Estimated by a model fitted to DFT

crystalline InGaZnO4, with Ga and Zn ordered in rows, lithium in place of one gallium atom paired with silicon at a zinc site
functional: surrogate HSE06
remark: shallow levels aren't counted
+1/0 ionization level above the VBM: 0.58 eV